A fitted model's guesses for real and hypothetical materials.

With ML-r2SCAN+rVV10, we obtain for La5IrSb2 (lanthanum iridium antimonide) (space group Pnma) an energy of formation of -1.1 eV/atom.
Calculations on a Mo_i center in ScGe3Mo2PN8 (space group P1) (growth conditions most conducive to defect formation) with ML-r2SCAN with HSE06 band edges (remark: further charges may be stable) yield a formation energy with Fermi level in mid gap of 3.9 eV.